A fitted model's guesses for materials that may not exist (not simulated directly):

With ML-r²SCAN, we obtain for a neutral vacancy on the platinum sublattice (V(Pt)) in Pt2Ba [No. 227] (platinum chemical potential at its upper limit) a defect formation energy of 1.77 eV.
Calculations on a neutral vacancy on the carbon sublattice (V(C)) in In4Hf2C5 [No. 166] (carbon chemical potential at its upper limit) with ML-r²SCAN yield a defect formation energy of -0.49 eV.
With ML-r²SCAN, we obtain for a neutral Na vacancy in Na2LaAlS4 [I-42m] (Na-rich) a defect formation energy of 3.07 eV.
With ML-r²SCAN, we obtain for a neutral Ta vacancy in KSrTa2O6 [P4/mmm] (Ta-rich) a defect formation energy of 2.34 eV.
With ML-r²SCAN+rVV10, we obtain for a neutral vacancy on the selenium sublattice (V(Se)) in CdLiNaSiSe4 [No. 7] (selenium chemical potential at its upper limit) a defect formation energy of 2.54 eV.
Calculations on a neutral vacancy on the oxygen sublattice (V(O)) in ZnBi3Ge2O11 [No. 160] (oxygen chemical potential at its upper limit) with ML-r²SCAN yield a defect formation energy of -0.04 eV.
With ML-r²SCAN, we obtain for a neutral vacancy on the barium sublattice (V(Ba)) in Al7Cu2Ba [No. 128] (barium chemical potential at its upper limit) a defect formation energy of 2.81 eV.
With ML-r²SCAN+rVV10, we obtain for a neutral vacancy on the sulfur sublattice (V(S)) in GaInTeS2 [No. 36] (sulfur chemical potential at its upper limit) a defect formation energy of 2.35 eV.
Calculations on a neutral O vacancy in Sr2CuReO6 [I4/m] (O-rich) with ML-r²SCAN yield a defect formation energy of 4.08 eV.
With ML-r²SCAN, we obtain for a neutral vacancy on the tantalum sublattice (V(Ta)) in TaLa3O7 [No. 63] (tantalum chemical potential at its upper limit) a defect formation energy of 16.17 eV.
Calculations on a neutral vacancy on the oxygen sublattice (V(O)) in MoMg3O6 [No. 148] (oxygen chemical potential at its upper limit) with ML-r²SCAN yield a defect formation energy of 4.54 eV.
With ML-r²SCAN, we obtain for a neutral vacancy on the nitrogen sublattice (V(N)) in TaTi4YN8 [No. 38] (nitrogen chemical potential at its upper limit) a defect formation energy of 0.67 eV.
Calculations on a neutral vacancy on the aluminum sublattice (V(Al)) in AlGa2Ir [No. 63] (aluminum chemical potential at its upper limit) with ML-r²SCAN yield a defect formation energy of 1.27 eV.
Calculations on a neutral vacancy on the oxygen sublattice (V(O)) in Ti3BiAg3Na9O16 [No. 160] (oxygen chemical potential at its upper limit) with ML-r²SCANh yield a defect formation energy of 0.62 eV.
With ML-r²SCAN, we obtain for a neutral vacancy on the germanium sublattice (V(Ge)) in GeO2 [No. 71] (germanium chemical potential at its upper limit) a defect formation energy of 11.24 eV.
With ML-r²SCAN, we obtain for a neutral B vacancy in ScIr3B [Pm-3m] (B-rich) a defect formation energy of 1.05 eV.
Calculations on a neutral vacancy on the lithium sublattice (V(Li)) in ZrLiTlS3 [No. 2] (lithium chemical potential at its upper limit) with ML-r²SCAN yield a defect formation energy of 3.23 eV.
With ML-r²SCAN+rVV10, we obtain for a neutral vacancy on the gallium sublattice (V(Ga)) in Ga2SbP [No. 115] (gallium chemical potential at its upper limit) a defect formation energy of 2.51 eV.
With ML-r²SCAN, we obtain for a neutral vacancy on the selenium sublattice (V(Se)) in FeZnCu2Se4 [No. 82] (selenium chemical potential at its upper limit) a defect formation energy of 2.60 eV.
Calculations on a neutral vacancy on the tellurium sublattice (V(Te)) in Ga2LiAsTe2 [No. 82] (tellurium chemical potential at its upper limit) with ML-r²SCAN yield a defect formation energy of 2.83 eV.
Calculations on a neutral vacancy on the vanadium sublattice (v(V)) in IrV [No. 65] (vanadium chemical potential at its upper limit) with ML-r²SCAN yield a defect formation energy of 2.91 eV.
Calculations on a neutral vacancy on the tellurium sublattice (V(Te)) in Mg3K2Te4 [No. 6] (tellurium chemical potential at its upper limit) with ML-r²SCAN+rVV10 yield a defect formation energy of 3.48 eV.
Calculations on a neutral vacancy on the germanium sublattice (V(Ge)) in Zn8La2Ca4Ge7 [No. 65] (germanium chemical potential at its upper limit) with ML-r²SCAN yield a defect formation energy of 1.76 eV.
With ML-r²SCAN+rVV10, we obtain for a neutral vacancy on the thallium sublattice (V(Tl)) in TlRbI4 [No. 14] (thallium chemical potential at its upper limit) a defect formation energy of 2.34 eV.
Calculations on a neutral vacancy on the aluminum sublattice (V(Al)) in Al4AgPtY2 [No. 38] (aluminum chemical potential at its upper limit) with ML-r²SCAN yield a defect formation energy of 2.28 eV.
Calculations on a neutral S vacancy in KInS2 [I4/mcm] (S-rich) with ML-r²SCAN+rVV10 yield a defect formation energy of 2.71 eV.
Calculations on a neutral vacancy on the rubidium sublattice (V(Rb)) in RbKO6 [No. 12] (rubidium chemical potential at its upper limit) with ML-r²SCAN yield a defect formation energy of 3.59 eV.
With ML-r²SCAN, we obtain for a neutral vacancy on the antimony sublattice (V(Sb)) in Al2Ca2BaSb4O14 [No. 15] (antimony chemical potential at its upper limit) a defect formation energy of 4.92 eV.
With ML-r²SCAN, we obtain for a neutral vacancy on the rhodium sublattice (V(Rh)) in Rh2Ni3Ti4 [No. 12] (rhodium chemical potential at its upper limit) a defect formation energy of 2.63 eV.
Calculations on a neutral vacancy on the nitrogen sublattice (V(N)) in In2Hf3N [No. 213] (nitrogen chemical potential at its upper limit) with ML-r²SCAN yield a defect formation energy of 3.78 eV.
With ML-r²SCAN, we obtain for a neutral vacancy on the hafnium sublattice (V(Hf)) in Hf2HgS4 [No. 156] (hafnium chemical potential at its upper limit) a defect formation energy of 5.41 eV.
With ML-r²SCAN, we obtain for a neutral vacancy on the oxygen sublattice (V(O)) in Ba6SbO16P3 [No. 160] (oxygen chemical potential at its upper limit) a defect formation energy of 2.51 eV.